A fitted model's guesses for real and hypothetical materials.

Formula & Space group & System & Theory & Remark & Result \\
\hline
FeSr$_5$I$_4$ & I4/m & - & ML-r2SCAN, from the Fermi surface & - & average plasma frequency ω$_p$ 0.79 eV \\
α-In$_2$Se$_3$ monolayer (tetrahedral indium down) in contact with indium(101) & - & - & ML-r2SCAN+rVV10 with HSE06 band edges & this method failed a lab check & electron injection barrier 0.15 eV \\
ZnNi$_6$Mn$_4$Ge$_6$ & Im-3m & - & ML-DFT-r2SCAN & - & ΔE$_f$ -0.22 eV/atom \\
MgCO3 & R-3c & interstitial H & ML-DFT-HSE06 & further charges may be stable & acceptor level (−1/0) above E$_v$ 4.44 eV \\